Surrogate-model predictions for real and hypothetical materials (not calculations)

Crystal  Symmetry  Theory  Second-order elastic constant C33 [GPa]
Hf2AuGa3  Cmcm  ML-DFT-r2SCAN  226
BaLi2Sb2Se6  P-1  ML-r²SCAN+rVV10  43
NbTa4C6  Cmmm  ML-DFT-r2SCAN  625
Br8I8InMo4Na  P42/mmc  ML-DFT-r2SCAN  27
IrMn3  Pmmn  ML-DFT-r2SCAN  239
CSn3P2  I4mm  ML-DFT-r2SCAN  179
B3Ni4Ti  R-3m  ML-DFT-r2SCAN  401
AuBaCa5Cr3Ge2Sr5  P-62m  ML-DFT-r2SCAN  47